Surrogate-model predictions

1. 4H-silicon carbide (space group P63mc), vanadium dopant on a Si site neighboring a S dopant on a Si site: ML-predicted HSE06 hybrid DFT binding energy ((S_Si-vanadium_Si) (q = +2) from S_Si (q = +2) + vanadium_Si (q = 0), energy cost of separating the pair) 0.25 eV
2. monoclinic ZrO2 (space group P21/c), Ba on Zr's site next to N on O's site: estimated HSE06 complex binding energy for total charge +5 1.69 eV
3. wurtzite AlN (space group P63mc), one N atom in place of a host Al atom and the Sc-on-Al substitution on neighbouring sites: surrogate HSE06 charge-conserving binding energy for N_Al(0) + Sc_Al(0) → N_Al–Sc_Al(0) 0.5 eV
4. Si2N2O (space group Cmc21), Al on Si's site next to Hf on Si's site: ML-predicted HSE06 binding energy of the pair in charge state 0 0.24 eV
5. C (space group Fd-3m), 1NN complex of interstitial Be with the Au_C substitutional defect: ML-predicted HSE06 energy lowering upon pairing, Au_C(-2) + Be_i(0) → Au_C–Be_i(-2) 3.3 eV
6. monoclinic HfO2 (space group P21/c), Ta on Hf's site next to interstitial vanadium (V, which isn't a vacancy): ML-estimated DFT-HSE06 (remark: shallow levels aren't counted) (0/-) level relative to the valence band maximum 4.84 eV
7. YF3 (space group Pnma), interstitial cobalt diffusion, orthorhombic, charge +2: ML-predicted r2SCAN diffusion barrier 1.78 eV
8. ZnSe, vacancy-mediated La_Zn (V_Zn partner) carrying total charge -1, zinc-blende: ML-predicted r2SCAN rate-limiting migration barrier 1.81 eV
9. cubic Y2O3, C_Y-Cl_O pair: estimated HSE06 binding energy (positive if they attract) (C_Y(-4) + Cl_O(0) → C_Y–Cl_O(-4)) 3.21 eV
10. Rh (space group Fm-3m), N on the Rh site paired with a Rh vacancy, fcc: estimated r2SCAN hopping barrier for long-range diffusion 1.32 eV
11. sphalerite-type CdTe, C_Cd-Zn_Cd pair: surrogate HSE06 (remark: shallow levels aren't counted) +2/0 thermodynamic level (from VBM) 0.91 eV
12. zinc-blende ZnS, complex of substitutional F on the S sublattice and a F interstitial: ML-predicted HSE06 binding energy of the complex formed via F_S(+1) + F_i(-1) → F_S–F_i(0) 1.5 eV
13. zinc-blende GaSb (space group F-43m), single Cl interstitial directly beside a single Ta atom replacing Ga: ML-estimated HSE06 binding energy (positive if they attract) (Ta_Ga(0) + Cl_i(-1) → Ta_Ga–Cl_i(-1)) 0.31 eV
14. low quartz (SiO2), 1NN complex of a single H interstitial with Ga at a site normally held by Si: ML-estimated HSE06 binding energy (positive if they attract) (Ga_Si(0) + H_i(+1) → Ga_Si–H_i(+1)) 0.66 eV
15. rutile GeO2 (space group P42/mnm), nearest-neighbour configuration of the C_O substitutional defect and one Cr atom in an interstitial position: ML-predicted HSE06 (remark: shallow levels aren't counted) transition level below conduction band (+5/+4) 3.12 eV
16. HfZrO4 (space group Pc), substitutional Mn on the Zr site directly beside La on the Hf sublattice, an ordered alloy: ML-predicted HSE06 binding energy (Fermi level at the conduction band's bottom) -0.27 eV